ML estimates.

According to ML-RPBE, the Cr₄Mn₄Ge₇(100) surface (#139) has a RPBE ΔE_ads(*N) of -0.6 eV.

At the ML model of the study of adsorption in HSE06 (starting from r²SCAN's structures) level, the CaTa₄ZnB₇(110) surface (#115) shows an Ead of H using HSE06 of -1.2 eV.

According to an ML model of the study of adsorption in HSE06+D4 (starting from r²SCAN's structures), the MgBe₆GeP₆(110) surface (#122) has an energy of adsorption of hydrogen from D4-corrected HSE06 of -0.3 eV.

At the ML model of the study of adsorption in HSE06 (starting from r²SCAN's structures) level, the (100) surface of RbLaIn4I8 (I-4) shows an OH adsorption energy (HSE06) of 0.7 eV.